Machine-learning estimates, not calculations

Task: estimate the ML-r2SCAN+rVV10 result for the CaO2(001)/CeO2(110) interface.
Answer: work of separation 0.8 J/m²

Task: estimate the ML-r2SCAN+rVV10 result for R-3m AgScO2(0001) on Cmc21 Si2N2O(100).
Answer: work of separation 1.4 J/m²

Task: estimate the ML-r2SCAN+rVV10 result for Pm-3m Cu3Au(111) on Pnma Sr2Si(010) (remark: this method failed a lab check: work of separation).
Answer: work of separation 2 J/m²

Q: What does ML-r2SCAN+rVV10 give for the trigonal La2O3(01-11)/SnSe2(0001) interface?
A: The work of separation is 0.5 J/m².

Q: What does ML-r2SCAN+rVV10 give for the Tl(0001)–YB6(111) (calcium hexaboride type) interface (remark: this method has passed no lab check, and failed one on pairs that react)?
A: The work of separation is 0.7 J/m².

Task: estimate the ML-r2SCAN+rVV10 result for the Lu(0001)/IrGe4(0001) interface.
Answer: work of separation 3.7 J/m²

Q: What does ML-r2SCAN+rVV10 give for the Rh(001)–HfN(001) (rock salt type) interface (remark: this method has passed no lab check, and failed one on pairs that react)?
A: The work of separation is 4.4 J/m².

Q: What does ML-r2SCAN+rVV10 give for the Zr3AlN(001)/YB2(10-11) interface?
A: The work of separation is 2.7 J/m².